Estimated by a model fitted to DFT

crystal  space group  system  method  remark  result
monoclinic HfO2  -  1NN complex of an interstitial H atom with one Cd atom in place of a host Hf atom  ML-predicted HSE06  shallow levels aren't counted  thermodynamic -1/-3 level above the valence band 4.65 eV
alpha-GaN  -  nearest-neighbour pair of the Na_i defect and the Ca_Ga substitutional defect  ML-HSE06  shallow levels aren't counted  +1/0 level relative to the VBM 0.19 eV
wurtzite AlN  -  Br on N's site next to Se on N's site  ML-estimated HSE06  shallow levels aren't counted  energy of the +3/+1 transition above the valence band top 3.83 eV
α-quartz SiO2  -  V_Si-K_i complex  estimated HSE06  shallow levels aren't counted  E(0/-1) − E_VBM 3.03 eV
3C-SiC  -  B_C-F_i complex  ML-estimated HSE06  shallow levels aren't counted  ε(0/-1) above the valence band maximum 1.94 eV
monoclinic ZrO2  P21/c  Fe_i-N_i complex  surrogate HSE06  shallow levels aren't counted  transition level above valence band (-1/-2) 4.33 eV
α-Al2O3  -  V_O vacancy beside lithium replacing an aluminum atom  ML-HSE06  shallow levels aren't counted  (+2/+1) level measured from the valence band maximum 0.57 eV
bixbyite Y2O3  -  Ba on Y's site next to Mg on Y's site  ML-predicted HSE06  shallow levels aren't counted  transition level above valence band (-1/-2) 1.47 eV
silicon  -  Au-on-Si substitution immediately neighbouring the Ni_i defect  ML-HSE06  shallow levels aren't counted  transition level for 0/-1 relative to the VBM 0.61 eV
SiGe, ordered as zinc blende (the real alloy is random)  -  one Na atom in place of a host Ge atom directly beside the N_i defect  estimated HSE06  shallow levels aren't counted  ε(0/-1) − E_V 0.51 eV
hexagonal La2O3  -  single Ca atom replacing La paired with P on the La sublattice at nearest-neighbour distance  surrogate HSE06  shallow levels aren't counted  transition level above valence band (+1/-1) 3.9 eV
wurtzite ZnO  P63mc  Si replacing an O atom beside Hf in place of one Zn atom  surrogate HSE06  shallow levels aren't counted  E(+4/+2) − E_VBM 0.22 eV